Surrogate-model predictions

According to estimated r2SCAN+rVV10, α-Ga(100) grown on cubic FeNi₃(111) has a separation work of 3.4 J m-2. At the estimated r2SCAN+rVV10 level, bcc Nb(111) grown on tetragonal CdSiAs₂(110) (remark: this method failed a lab check: work of separation) shows a separation work of 3.15 J m-2. According to estimated r2SCAN+rVV10, MAX-phase Ti₂GaN(0001) grown on rhombohedral Ti₅Al₂C₃(0001) has a separation work of 4.88 J m-2. At the estimated r2SCAN+rVV10 level, R-3m B13C2(0001) on P63/mmc TaS2(0001) shows a separation work of 2.17 J m-2.